Estimated by a model fitted to DFT

{"formula": "baddeleyite-type HfO2", "case": "H at an interstitial site next to P at the O position", "xc": "estimated hybrid DFT (HSE06)", "remark": "shallow levels aren't counted", "ε(0/+2) − Ev [eV]": 2.28}